Estimates, from a fitted model

For each compound: ML-estimated elastic modulus E [GPa]; ML-estimated shear modulus G [GPa]; ML-estimated volume per atom [Å³]; ML-estimated thermal conductivity [W/(cm K)]; ML-estimated enthalpy of formation from the elements [eV/at.]
In2 O7 Sm2 Sr1 | 171 68 14.0 0.0212 -2.9
Al0.8Co5.87Fe0.45W0.88 | 275 105 11.5 0.179 -0.13
CaAl9Ni0.5Ir0.5 | 111 40.9 17.9 0.272 -0.29
Sc2Ti2O7 | 258 96 11.1 0.0324 -3.6
N2 O1 Te2 | 29.4 12.2 19.8 0.0211 0.17
Nb0.96Au0.04C0.93 | 423 177 11.3 0.355 -0.66
Ti0.89Mo0.11C | 474 198 10.4 0.288 -0.9
Mn0.84Fe0.16NiGe | 159 61 12.9 0.076 -0.30
Ag2 Ba14 In4 N7 | 44.4 17.3 30 0.0074 -0.61
C1 Cr2 Ni1 | 259 101 10.0 0.104 -0.12
ZrN0.8602Si0.0748 | 342 136 12.7 0.179 -1.8
Ti0.17Ta0.79V0.04C0.8Si0.2 | 384 157 11.9 0.164 -0.70
CrN0.8827O0.0273 | 424 175 8.7 0.122 -0.70
Ga1 Ge2 Mn1 | 130 52 16.4 0.097 -0.13
CuSb0.96Pb0.04TeO | 51 20.1 19.3 0.0104 -0.61
Cd0.5Pt0.5 | 133 48.7 16.6 1.56 -0.38